Calculated results with some random noise added

Pt in interstitial configuration in charge state +2 in rhombohedral LaAlO3 was studied in approximate HSE06, where its kinetic barrier to long-range diffusion (in all three dimensions) equals 3.86 eV.

Within approximate r2SCAN, the +3 state of mobile interstitial Ga in Sc2O3 (bixbyite) is found to have a migration barrier (in all three dimensions) of 1.68 eV.

Cr migration by the interstitial mechanism in BeO (space group P63mc) (wurtzite, charge +3, unpaired electrons: 3) was studied in approximate HSE06, where its hopping barrier for long-range diffusion (within the (0 0 1) plane) equals 2.08 eV.

Within approximate r2SCAN, W(Ti) diffusing via V(Ti) in rock-salt TiN is found to have a rate-limiting migration barrier (in all three dimensions) of 4.51 eV.

Within approximate r2SCAN, As_N bound to a nearest-neighbour N vacancy, q = +1 in BN (space group F-43m) (zinc-blende) is found to have an activation energy for migration (in all three dimensions) of 7.8 eV.

The Co interstitial [+1] in In0.5Ga0.5As, with In and Ga in alternate (001) planes (the real alloy is mostly random) (unpaired electrons: 2) was studied in approximate r2SCAN (remark: The search reached its limit of time before it had tried every likely hop, so a lower path is likelier than usual), where its activation energy for migration (within the (0 0 1) plane) equals 0.51 eV.

Within approximate HSE06, the Zr_Y–V_Y complex with charge -2 in rhombohedral YOF (remark: In r2SCAN the search met a form with two or more host atoms on other elements' sites, 3.0 eV under the path's top) is found to have a hopping barrier for long-range diffusion (within the (0 0 1) plane) of 2.94 eV.

Interstitial Mg [+2] in zinc-blende GaP was studied in approximate r2SCAN, where its energy barrier for diffusion (excluding formation) (in all three dimensions) equals 1.25 eV.

N_int, q = -1 in GeO2 (rutile) was studied in approximate HSE06, where its diffusion barrier (in all three dimensions) equals 1.81 eV.

Within approximate r2SCAN, vacancy-assisted Mg on Ta sites (with V_Ta) in TaN (WC-type) is found to have an energy barrier for diffusion (excluding formation) (within the (0 0 1) plane) of 3.83 eV.

Vacancy-assisted Ga on Zn sites (with V_Zn) [-1] in zinc-blende ZnS was studied in approximate r2SCAN, where its migration barrier (in all three dimensions) equals 1.29 eV.

Br_int with charge +1 in SnO (tetragonal) was studied in approximate r2SCAN, where its hopping barrier for long-range diffusion (within the (0 0 1) plane) equals 0.79 eV.

In atom at an interstitial site, q = +1 in wurtzite GaN was studied in approximate r2SCAN (remark: In r2SCAN a form with the displaced host atom further from the guest, or the host further rearranged, lies up to 0.2 eV below the lowest compact form), where its migration barrier (within the (0 0 1) plane) equals 1.73 eV.

Migration of interstitial F in LiTaO3 (space group R3c) (rhombohedral, charge +1) was studied in approximate r2SCAN (remark: The r2SCAN search in 80 sites also met a path whose top is at only about 2.2 eV; At the highest saddle the closed shell isn't the lowest electronic state), where its activation energy for migration (in all three dimensions) equals 3.12 eV.

Within approximate HSE06, Ca substituting Al and migrating via a Al vacancy with charge -4 in AlN (wurtzite) (remark: The guest and the vacancy have formal charges of one sign, so they may repel, and be kept together only by the definition) is found to have a long-range migration barrier (within the (0 0 1) plane) of 2.89 eV.

Cu(i), q = +1 in tetragonal SrTiO3 was studied in approximate r2SCAN, where its rate-limiting migration barrier (in all three dimensions) equals 1.31 eV.

Within approximate HSE06, Cd_Zn–V_Zn pair in the -2 charge state in zinc-blende ZnSe is found to have a migration barrier (in all three dimensions) of 1.12 eV.

Se on the Te site paired with a Te vacancy carrying total charge +2 in ZnTe (zinc-blende) was studied in approximate r2SCAN, where its migration barrier (in all three dimensions) equals 1.96 eV.

Au migration by the interstitial mechanism in WSe2 (space group P63/mmc) (bulk 2H, charge +1) was studied in approximate r2SCAN (remark: r2SCAN's barrier changed by -0.12 eV from the smaller supercell to the larger, so it may not be converged in the cell's size), where its migration energy (within the (0 0 1) plane) equals 0.55 eV.

Within approximate r2SCAN, B(i)^-1 in hexagonal La2O3 (unpaired electrons: 2) (remark: If the spin changes on the way, to 0 unpaired electrons, the barrier in r2SCAN could be as low as 1.32 eV; If the spin changes on the way, to 0 unpaired electrons, the barrier in HSE06 could be as low as 1.39 eV) is found to have an activation energy for migration (within the (0 0 1) plane) of 1.6 eV.

Within approximate r2SCAN, Au interstitial with charge -1 in SiGe (ordered zinc-blende) is found to have a migration barrier (in all three dimensions) of 0.77 eV.

Within approximate r2SCAN, Na migration by the interstitial mechanism in HfO2 (space group P21/c) (monoclinic, charge +1) is found to have an energy barrier for diffusion (excluding formation) (within the (-1 0 2) plane) of 2.41 eV.

Interstitial C diffusion in Al2O3 (space group R-3c) (corundum, charge -2) was studied in approximate HSE06, where its migration barrier (in all three dimensions) equals 2.33 eV.

Mobile interstitial Au [-1] in ZrO2 (space group P21/c) (monoclinic) was studied in approximate HSE06 (remark: The r2SCAN search in 96 sites also met a path whose top is at only about 1.3 eV), where its migration energy (within the (1 0 0) plane) equals 2.24 eV.

Within approximate r2SCAN, vacancy-mediated C_O (V_O partner), q = 0 in Y2O3 (bixbyite) is found to have a long-range migration barrier (in all three dimensions) of 2.84 eV.

Within approximate r2SCAN, Pd_Ir bound to a nearest-neighbour Ir vacancy in Ir (fcc) is found to have a migration energy (in all three dimensions) of 2.94 eV.

Within approximate HSE06, vacancy-mediated As_Te (V_Te partner) [+1] in CdTe (space group F-43m) (zinc-blende) is found to have a migration barrier (in all three dimensions) of 1.92 eV.

Li_int, q = +1 in zinc-blende AlAs was studied in approximate r2SCAN, where its migration enthalpy (in all three dimensions) equals 0.54 eV.

O-site S with an adjacent O vacancy, q = 0 in Ga2O3 (β-phase) was studied in approximate HSE06, where its migration enthalpy (along [0 1 0]) equals 3.39 eV.

Ca_i with charge +2 in MgO (space group Fm-3m) (rock-salt) was studied in approximate HSE06 (remark: r2SCAN's barrier changed by -0.37 eV from the smaller supercell to the larger, so it may not be converged in the cell's size; In r2SCAN a form with the displaced host atom further from the guest, or the host further rearranged, lies up to 0.2 eV below the lowest compact form), where its hopping barrier for long-range diffusion (in all three dimensions) equals 1.82 eV.

Within approximate r2SCAN, Cl interstitial [-1] in orthorhombic Si2N2O is found to have a long-range migration barrier (along [0 0 1]) of 0.19 eV.

The Zn_Ni-V_Ni pair in NiSi (space group Pnma) (orthorhombic) was studied in approximate r2SCAN, where its long-range migration barrier (along [0 1 0]) equals 2.17 eV.